Surrogate-model predictions for known or invented materials (not simulated directly).

[ML-r²SCAN] monoclinic Ti2Ta3Si4 in P21/c: interband ε2 (5 eV) = 11.3
[ML-r²SCAN] hexagonal Sc2Ni12P7 in P-6: interband ε2 (5 eV) = 7.63
[ML-r²SCAN] monoclinic LaGa2Fe2Rh in C2/m: interband ε2 (5 eV) = 7.80
[ML-r²SCAN] tetragonal Sr2Au4Ag3Al in P-4m2: interband ε2 (5 eV) = 4.53
[ML-r²SCAN] tetragonal SrFePd2 in P4/mmm: interband ε2 (5 eV) = 5.02
[ML-r²SCAN] cubic BeW4P12 in Im-3: interband ε2 (5 eV) = 19.5
[ML-r2SCAN+rVV10] tetragonal Ba3Mg5Sb10H2 in I4/mmm: interband ε2 (5 eV) = 8.20
[ML-r2SCAN+rVV10] monoclinic Rh6SiSb2Te3 in C2/m: interband ε2 (5 eV) = 8.7
[ML-r²SCAN] orthorhombic TaAuBe in Cmcm: interband ε2 (5 eV) = 10.3
[ML-r²SCAN] orthorhombic MgNi5B2 in Immm: interband ε2 (5 eV) = 6.28
[ML-r²SCAN] trigonal BaLiIn2Si2Ge in P3m1: interband ε2 (5 eV) = 6.73
[ML-r²SCAN] orthorhombic Dy3Y3Mg2Ni10Ge8 in Immm: interband ε2 (5 eV) = 8.42
[ML-r²SCAN] tetragonal Sc2Ag3 in I4/mmm: interband ε2 (5 eV) = 7.23
[ML-r²SCAN] Mn2Al5FeCo2Pt6 in P4/mmm: interband ε2 (5 eV) = 7.18
[ML-r²SCAN] rhombohedral Eu3Sc2Tl6Si4Ir7 in R3m: interband ε2 (5 eV) = 8.6
[ML-r²SCAN] tetragonal Ta2AlPRu6N2 in I4mm: interband ε2 (5 eV) = 12.6